Estimated by a model fitted to DFT

Crystal, Method, Remark, Work of separation W_sep [J/m^2]
hexagonal Ti2InN(0001)/trigonal GeO2(10-10), ML-r²SCAN+rVV10, this method failed a lab check: work of separation, 4.47
hexagonal Nd(0001)/cubic Li2Te(110), ML-r²SCAN+rVV10, this method failed a lab check: work of separation, 0.79
cubic ZrW2(110)/rhombohedral PtCoO2(0001), ML-r²SCAN+rVV10, -, 7.13
hexagonal Ta5N6(0001)/hexagonal YCo5(0001), ML-r²SCAN+rVV10, -, 4.21